Surrogate-model predictions

formula, system, functional, result
"In0.5Ga0.5As, with In and Ga in alternate (001) planes (the real alloy is mostly random)", Sr on In's site next to a vacancy of Ga, surrogate HSE06, Fermi-level-dependent binding energy at the valence band's top 0.55 eV
diamond cubic Si, N at a Si site beside Ag on the Si site, surrogate HSE06, neutral-state association energy 1.88 eV